Crystal & Space group & System & Functional & Result \\
\hline
tetragonal Sc$_{2}$MnPdC & P4/mmm, no. 123 & neutral V$_\text{C}$, C-rich & ML-r2SCAN & defect formation energy 1.3 eV \\
rhombohedral ScNbSe$_{2}$ (01-18) & R-3m, no. 166 & - & ML-r2SCAN & energy of hydrogen adsorption with the regularized-restored SCAN (r²SCAN) functional -0.3 eV \\